A fitted model's guesses for possibly hypothetical materials:

At the ML-r²SCAN with HSE06 band edges level, YSb on F-terminated diamond(001) (remark: this method failed a lab check) shows a Schottky barrier to the conduction band of 0.62 eV.
At the ML-HSE06 with spin–orbit coupling level, In0.5Ga0.5As0.25P0.75/AlP on Al0.5625Ga0.4375P(001) (remark: this method failed a lab check) shows a CBO (AlP relative to In0.5Ga0.5As0.25P0.75) of -0.37 eV.